1. Zr2PtGa2 (C2/m): ML-r²SCAN bulk resistivity × electron mean free path 19.6 ×10⁻¹⁶ Ω m²
2. Ru10In2ScZr3 (Fmmm): ML-r²SCAN bulk resistivity × electron mean free path 15.7 ×10⁻¹⁶ Ω m²
3. AlPt4Ag2Si (Amm2): ML-r²SCAN bulk resistivity × electron mean free path 14.1 ×10⁻¹⁶ Ω m²
4. CeHf2Zn10 (Cmcm): ML-r²SCAN bulk resistivity × electron mean free path 23.3 ×10⁻¹⁶ Ω m²
5. YbBaSb (Pnma): ML-r²SCAN bulk resistivity × electron mean free path 258 ×10⁻¹⁶ Ω m²
6. Ni2MgCa6 (Immm): ML-r²SCAN bulk resistivity × electron mean free path 28.1 ×10⁻¹⁶ Ω m²
7. InRh2Sb4 (R-3m): ML-r²SCAN bulk resistivity × electron mean free path 19.2 ×10⁻¹⁶ Ω m²
8. Ru2Sr2BP2 (C2/m): ML-r²SCAN bulk resistivity × electron mean free path 23.9 ×10⁻¹⁶ Ω m²
9. ZnSn4 (P-421c): ML-r²SCAN bulk resistivity × electron mean free path 67 ×10⁻¹⁶ Ω m²
10. Cu9Co2Zr (P4/mmm): ML-r²SCAN bulk resistivity × electron mean free path 18.1 ×10⁻¹⁶ Ω m²
11. Y2In4B2PtS5 (P4/mbm): ML-r²SCAN bulk resistivity × electron mean free path 50.5 ×10⁻¹⁶ Ω m²
12. SnAl14Ta9Zr5 (P-3m1): ML-r²SCAN bulk resistivity × electron mean free path 26.8 ×10⁻¹⁶ Ω m²